B2 Hf2 Si1(20-21) slab (space group P-6m2) / ML-r²SCAN / E<sub>surf</sub>: 2.4 J/m^2
amorphous Sb25As18Se47Te10 / ML-r2SCAN+rVV10 (remark: a learned potential made the glass) / density: 5.1 g/cm3
Pb (001) deposited on MgWO<sub>4</sub> (010) / ML-r2SCAN+rVV10 with HSE06 band edges / n-type SBH: 0.8 eV
melt-quenched amorphous Al-Si-Hf-O (cation ratio Al:Si:Hf = 56:27:17) / ML-r2SCAN+rVV10 (remark: a learned potential made the glass) / E-modulus: 122 GPa
LaHoNd2O6 (space group P21) / ML-r²SCAN / high-frequency dielectric constant ε<sub>∞</sub> (r2SCAN): 4.2
Ca1 Cu2 Ga1 La2 Pr2 (space group F-43m) / ML-r²SCAN (remark: 4f levels left out) / estimated electronic band gap: 0.0 eV
La (001) deposited on BaSO<sub>4</sub> (001) / ML-r2SCAN+rVV10 (remark: this method failed a lab check) / interface separation energy: 0.7 J/m^2
Fe1 Se2(1 0 0) slab (space group Pa-3), from the bulk band edges / ML-HSE06 / valence band maximum below the vacuum level: 5.9 eV
Ce(111) on Ti-ended Ti2SnC(0001) (211 MAX structure) / ML-r2SCAN+rVV10 (remark: this method failed a lab check) / interface separation energy: 3.2 J/m^2
Ni1 S3 V2 (space group Cmcm) / ML-r²SCAN / compression modulus: 91 GPa
Mo2 Te4 Zn1 (space group Fd-3m), pair of Mo_Zn and Zn_Mo antisite defects, charge: 0 / ML-r2SCAN+U / formation energy of a close antisite pair: 2.6 eV
Mn2Fe(BO3)3 (space group C2/c), (010) surface / an ML model of the study of adsorption in HSE06 (starting from r2SCAN's structures) / H adsorption energy (HSE06): -1.1 eV
In2 O5 Sr2 (space group Ima2), N incorporated on the O sublattice (N<sub>O</sub>) / ML-r2SCAN with HSE06 band edges (remark: further charges may be stable) / acceptor level (0/−) above E<sub>v</sub>: 1.1 eV
β-Y0.75Lu0.25GaO3/β-Al1.5Ga0.5O3 on β-Al0.5Ga1.5O3(010) / an ML model of a dielectric-dependent hybrid+SOC (remark: this method failed a lab check) / conduction-band edge of β-Al<sub>1.5</sub>Ga<sub>0.5</sub>O<sub>3</sub> above that of β-Y<sub>0.75</sub>Lu<sub>0.25</sub>GaO<sub>3</sub>: 0.5 eV
junction between Ca<sub>0.5</sub>Sr<sub>0.5</sub>SnO<sub>3</sub> and NaTaO<sub>3</sub> (substrate: LaScO<sub>3</sub>(001)) / an ML model of a dielectric-dependent hybrid+SOC (remark: this method failed a lab check) / valence-band edge of Sr<sub>0.5</sub>Ca<sub>0.5</sub>SnO<sub>3</sub> above that of NaTaO<sub>3</sub>: -0.6 eV
Hf3CoTe (space group P21/m), (10-1) surface / ML-r²SCAN / workfunction: 3.7 eV
melt-quenched amorphous Te-S-B-As (24 at.% S, 11 at.% B and 4 at.% As, balance Te) / ML-r2SCAN with HSE06's shift (remark: a learned potential made the glass; this method failed a lab check) / estimated Tauc band gap: 0.7 eV
Ag1 Al1 O8 Se2 (space group P-3) / ML-r²SCAN / ε<sub>∞</sub>: 3.1
AuGa on BP(110) / ML-r²SCAN / interface energy per unit area: 1.6 J/m^2
H6 Ir1 Li9 O3(1 1 4) slab (space group I-4), from the bulk band edges / ML-r²SCAN / valence band maximum below the vacuum level: 3.8 eV
RuAl (110)–1L WSe<sub>2</sub> interface / ML-r2SCAN+rVV10 with HSE06 band edges (remark: this method failed a lab check) / n-type SBH: 0.9 eV
melt-quenched amorphous S-Ge-Pb-Sb (23 at.% Ge, 23 at.% Pb and 10 at.% Sb, balance S) / ML-r2SCAN+rVV10 (remark: a learned potential made the glass) / density: 5.0 g/cm3
NiSi<sub>2</sub> (110)–1L GaTe interface / ML-r2SCAN+rVV10 with HSE06 band edges (remark: this method failed a lab check) / n-type SBH: 0.9 eV
Ba2 O2 S4 Ti1 Zr1 (space group P4<sub>2</sub>nm) / ML-r2SCAN+rVV10 / ΔH<sub>f</sub>: -2.6 eV per atom
melt-quenched amorphous Ti<sub>22.1</sub>Al<sub>16</sub>O<sub>49.6</sub>N<sub>12.4</sub> / ML-r2SCAN with HSE06's shift (remark: a learned potential made the glass; this method failed a lab check) / estimated Tauc band gap: 3.5 eV
As2 La1 N4 O2 Y1(0 1 0) slab (space group Pmc2<sub>1</sub>) / ML-r²SCAN / valence band maximum below the vacuum level: 5.8 eV
Al (space group P63/mmc), dilute Ni solute / ML-r²SCAN / ΔH<sub>sol</sub> (elemental solute reference): -0.8 eV
Re3 Ru5 Si4 Ti3(0001) slab (space group R-3m) / ML-RPBE / adsorption energy of atomic hydrogen at the GGA-RPBE level: -0.4 eV
junction between K<sub>0.5</sub>Ag<sub>0.5</sub>Nb<sub>0.75</sub>Sb<sub>0.25</sub>O<sub>3</sub> and SrHf<sub>0.5</sub>Zr<sub>0.5</sub>O<sub>3</sub> (substrate: SrZr<sub>0.75</sub>Sn<sub>0.25</sub>O<sub>3</sub>(001)) / an ML model of a dielectric-dependent hybrid+SOC (remark: this method failed a lab check) / valence-band edge of K<sub>0.5</sub>Ag<sub>0.5</sub>Nb<sub>0.75</sub>Sb<sub>0.25</sub>O<sub>3</sub> above that of SrZr<sub>0.5</sub>Hf<sub>0.5</sub>O<sub>3</sub>: 0.7 eV
Mg1 Pr1 Si2(1 1 2) slab (space group I4<sub>1</sub>/amd) / ML-r²SCAN / r²SCAN adsorption energy of H<sub>2</sub>O: -0.9 eV
Ta (110) deposited on KMgF<sub>3</sub> (110) / ML-r2SCAN+rVV10 with HSE06 band edges / n-type SBH: 2.9 eV
melt-quenched amorphous Te-Sb-Ge (33 at.% Sb and 10 at.% Ge, balance Te) / ML-r2SCAN+rVV10 (remark: a learned potential made the glass) / ΔE<sub>form</sub>: 0.0 eV per atom